# Predictions of a model fitted to DFT

When single-layer MoTe2/Ta(111) is calculated with ML-r2SCAN+rVV10, the work of separation without relaxation is 1.62 J/m².
We ran ML-r2SCAN+rVV10 on single-layer SnS/Zn(0001) and found that its work of separation without relaxation is 0.54 J/m².